These calculated values have been blurred a little, so none is exact.

The approximate hybrid DFT (HSE06) result for the ΔE$_{seg}$ (In$_{0.5}$Al$_{0.5}$As bulk → interface) of Mn in place of Al, Ga or In at the interface of In0.5Al0.5As on In0.5Ga0.5As(001) (1.44×10¹⁴ per cm²) is -0.1 eV.
Note on Sb substituting for As or P at the In$_{0.5}$Ga$_{0.5}$As/InP(001) interface (sheet concentration of 1.43×10¹⁴ atoms/cm²): ΔE$_{seg}$ (In$_{0.5}$Ga$_{0.5}$As bulk → interface) with approximate hybrid DFT (HSE06) is 0.07 eV.
[approximate hybrid DFT (HSE06)] The ΔE$_{seg}$ (Si$_{0.75}$Ge$_{0.25}$ bulk → interface) for substitutional In on Ge or Si sites at the Si$_{0.75}$Ge$_{0.25}$/Si(110) interface (sheet concentration of 1.19×10¹⁴ atoms/cm²) (remark: the alloy is an ordered stand-in) is -0.06 eV.
The table lists the approximate DFT (r2SCAN) ΔE$_{seg}$ (In$_{0.25}$Ga$_{0.75}$As bulk → interface) for Sn substituting for Ga or In at the In$_{0.25}$Ga$_{0.75}$As/GaAs(001) interface (sheet concentration of 0.78×10¹⁴ atoms/cm²) as 0.1 eV.
If approximate hybrid DFT (HSE06) is used for interstitial Cu at the Al$_{0.25}$Ga$_{0.75}$N/GaN(0001) interface (sheet concentration of 2.85×10¹⁴ atoms/cm²), the resulting ΔE$_{seg}$ (GaN bulk → interface) is -0.02 eV.
At the approximate DFT (r2SCAN) level, the ΔE$_{seg}$ (Si$_{0.5}$Ge$_{0.5}$ bulk → interface) for Se in place of Ge or Si at the interface of Si0.5Ge0.5 on Si(110) (0.6×10¹⁴ per cm²) (remark: the alloy is an ordered stand-in) is 0.03 eV.
The ΔE$_{seg}$ (Si$_{0.5}$Ge$_{0.5}$ bulk → interface) that approximate hybrid DFT (HSE06) assigns to Pb_Ge or Pb_Si at the Si$_{0.5}$Ge$_{0.5}$/Ge(001) heterointerface (sheet concentration of 1.55×10¹⁴ atoms/cm²) (remark: the alloy is an ordered stand-in) is -0.05 eV.
Using approximate DFT (r2SCAN), we find that the ΔE$_{seg}$ (GaAs bulk → interface) for Si substituting for Al or Ga at the Al$_{0.25}$Ga$_{0.75}$As/GaAs(001) interface (sheet concentration of 0.78×10¹⁴ atoms/cm²) is 0.0 eV.
Using approximate DFT (r2SCAN), we find that the ΔE$_{seg}$ (Al$_{0.25}$Ga$_{0.75}$As bulk → interface) for the Al$_{0.25}$Ga$_{0.75}$As/GaAs(001) heterojunction with an interfacial S_As defect (sheet concentration of 0.78×10¹⁴ atoms/cm²) is about 0.01 eV.
Based on approximate DFT (r2SCAN), the ΔE$_{seg}$ (InP bulk → interface) for Sn substituting for Ga or In at the In$_{0.5}$Ga$_{0.5}$As/InP(001) interface (sheet concentration of 0.72×10¹⁴ atoms/cm²) is estimated at about -0.16 eV.
